Task: estimate the ML-DFT (r2SCAN) result for amorphous Si55Mg37Sc8 oxynitride with 38% N (remark: a learned potential made the glass).
Answer: estimated gap with tail states 3.17 eV

Q: What does ML-hybrid DFT (HSE06) give for a-SiSrTaOx (Si:Sr:Ta = 57:22:21) (remark: a learned potential made the glass)?
A: The estimated gap with tail states is 5.17 eV.

Q: What does ML-hybrid DFT (HSE06) give for a-Si–As–Te–Se (16 at.% Si, 38 at.% As, 13 at.% Te and 33 at.% Se) (remark: a learned potential made the glass)?
A: The estimated gap without tail states is 2.04 eV.

Q: What does ML-hybrid DFT (HSE06) give for amorphous Sb92Al5Mg3 oxide (remark: a learned potential made the glass)?
A: The estimated gap with tail states is 3.45 eV.